Estimates for ideal, clean interfaces

When Fm-3m Pt(110) on Fd-3m Mg2GeO4(110) is calculated with ML-estimated r2SCAN+rVV10 (remark: this method failed a lab check: work of separation), the ideal work of separation (W<sub>sep</sub>) is 2.1 J/m2.
We ran ML-estimated r2SCAN+rVV10 on Al(100) grown on Ta<sub>3</sub>Al<sub>2</sub>C(100) and found that its ideal work of separation (W<sub>sep</sub>) is 3.4 J/m2.
When Ta<sub>2</sub>B(101) grown on Gd<sub>2</sub>BiO<sub>2</sub>(001) is calculated with ML-estimated r2SCAN+rVV10, the ideal work of separation (W<sub>sep</sub>) is 3 J/m2.
We ran ML-estimated r2SCAN+rVV10 on TaRu(101) grown on Sc<sub>2</sub>C(10-10) and found that its ideal work of separation (W<sub>sep</sub>) is 2.8 J/m2.
We ran ML-estimated r2SCAN+rVV10 on P4/mbm Ta3B2(110) on P63mc CdS(10-10) (remark: this method failed a lab check: work of separation) and found that its ideal work of separation (W<sub>sep</sub>) is 2.3 J/m2.
We ran ML-estimated r2SCAN+rVV10 on Pnma HfSi(110) on P-421c Pd4S(001) and found that its ideal work of separation (W<sub>sep</sub>) is 4.1 J/m2.
When I4/mmm TiAl3(101) on P6322 Ni3N(11-21) is calculated with ML-estimated r2SCAN+rVV10, the ideal work of separation (W<sub>sep</sub>) is 4 J/m2.
When Co(0001) deposited on MoB<sub>2</sub>(01−12) is calculated with ML-estimated r2SCAN+rVV10 (remark: this method has passed no lab check, and failed one on pairs that react), the separation work is 3.7 J/m2.
We ran ML-estimated r2SCAN+rVV10 on hexagonal CuAlO<sub>2</sub>(10-10) grown on BaMoO<sub>4</sub>(001) and found that its ideal work of separation (W<sub>sep</sub>) is 0.6 J/m2.
We ran ML-estimated r2SCAN+rVV10 on BaF<sub>2</sub>(111) grown on CdSnAs<sub>2</sub>(110) and found that its ideal work of separation (W<sub>sep</sub>) is 0.3 J/m2.
When cubic Cs2PtCl6(110) on top of cubic GeTe(110) is calculated with ML-estimated r2SCAN+rVV10, the ideal work of separation (W<sub>sep</sub>) is 0.2 J/m2.
When Re(0001) grown on monoclinic MoO<sub>2</sub>(010) is calculated with ML-estimated r2SCAN+rVV10, the ideal work of separation (W<sub>sep</sub>) is 3.3 J/m2.
When YRh<sub>2</sub>(100) grown on Li<sub>2</sub>CeP<sub>2</sub>(0001) is calculated with ML-estimated r2SCAN+rVV10 (remark: this method failed a lab check: work of separation), the ideal work of separation (W<sub>sep</sub>) is 2 J/m2.
We ran ML-estimated r2SCAN+rVV10 on rock-salt NbN(100) grown on Cu<sub>3</sub>Au(110) and found that its ideal work of separation (W<sub>sep</sub>) is 2 J/m2.
We ran ML-estimated r2SCAN+rVV10 on Pm-3m HoHg(110) on Pnma Sr3SiO(100) (remark: this method failed a lab check: work of separation) and found that its ideal work of separation (W<sub>sep</sub>) is 1.3 J/m2.
We ran ML-estimated r2SCAN+rVV10 on YSe(100) grown on CoB(210) and found that its ideal work of separation (W<sub>sep</sub>) is 2.7 J/m2.